P4/mmm FePt(001) on Pnma Sr2Sn(100) by ML-r2SCAN+rVV10 with HSE06 band edges (remark: this method failed a lab check) -> Schottky barrier height for electrons 0.2 eV
fcc Au(100) contact to cubic BAs(111)A, lattice match 2 by ML-r2SCAN+rVV10 with HSE06 band edges (remark: this method failed a lab check) -> Schottky barrier height for electrons 1.3 eV
orthorhombic NiGe(101) contact to β-ThCl₄(101) by ML-r2SCAN+rVV10 with HSE06 band edges (remark: this method failed a lab check) -> Schottky barrier height for electrons 1.5 eV
B2 YAg(110) contact to orthorhombic ScAlN₂(110) [wurtzite (10-10)] by ML-r2SCAN+rVV10 with HSE06 band edges (remark: this method failed a lab check) -> Schottky barrier height for electrons 1.4 eV
D022 NbGa₃(101) contact to tetragonal Pb₂ZrTiO₆(100) [perovskite (110)] by ML-r2SCAN+rVV10 with HSE06 band edges (remark: this method failed a lab check) -> Schottky barrier height for electrons 0.8 eV
tetragonal HfSiS(001) contact to hexagonal BeO(11-20) by ML-r2SCAN+rVV10 with HSE06 band edges (remark: this method failed a lab check) -> Schottky barrier height for electrons 5.6 eV
I4/mcm Fe2B(001) on C2/c BiVO4(010) by ML-r2SCAN+rVV10 with HSE06 band edges (remark: this method failed a lab check) -> Schottky barrier height for electrons 0.4 eV
MAX-phase Ti₂AlN(0001) contact to hexagonal InN(10-10) by ML-r2SCAN+rVV10 with HSE06 band edges (remark: this method failed a lab check) -> Schottky barrier height for electrons -0.7 eV
hexagonal MgB₂(10-11) contact to tetragonal SrS₂(112) by ML-r2SCAN+rVV10 with HSE06 band edges (remark: this method failed a lab check) -> Schottky barrier height for electrons 1.1 eV
α-Pt₂Si(112) contact to cubic AlP(110) by ML-r2SCAN+rVV10 with HSE06 band edges (remark: this method failed a lab check) -> Schottky barrier height for electrons 0.7 eV
orthorhombic BaPd(010) contact to cubic MgAl₂O₄(100) by ML-r2SCAN+rVV10 with HSE06 band edges (remark: this method failed a lab check) -> Schottky barrier height for electrons 2.3 eV
bcc Ta(100) contact to tetragonal Sr₃Ti₂O₇(001) by ML-r2SCAN+rVV10 with HSE06 band edges (remark: this method failed a lab check) -> Schottky barrier height for electrons 0.0 eV